We used a machine-learned model to estimate what the named method would give for every value below; these are not calculations or measurements. Some random noise has been added.

Here the relaxed interfacial work of separation for RuO2(100) (rutile structure) coated with Au(111), with 8.2 O atoms per square nanometre at the boundary (remark: this method has passed no lab check, and failed one on pairs that react) is given by surrogate r2SCAN+rVV10 as 1.46 J/m2.
Surrogate r2SCAN predicts the segregation energy for the Zr5Ge3 (Mn5Si3 type)/Si(111) interface with substitutional B (remark: an idealized interface) to be about -1.23 eV.
Estimated relaxed work of adhesion for an overlayer of Pb(001) on Mo2C(101) (ζ-Fe2N structure) with 8.6 B atoms per square nanometre at the buried interface (remark: not checked against measurements) (surrogate r2SCAN): about 0.5 J/m².
Entry for the interface between Cu(111) and ZrO2-ended BaZrO3(001) (cubic perovskite structure) containing 1.9 B atoms per square nanometre (remark: not checked against measurements): surrogate r2SCAN relaxed work of separation = 1.37 J/m2.
The short answer is that the surrogate r2SCAN segregation energy for substitutional S where IrSi meets SiGe(110) (remark: an idealized interface) is -2.5 eV.
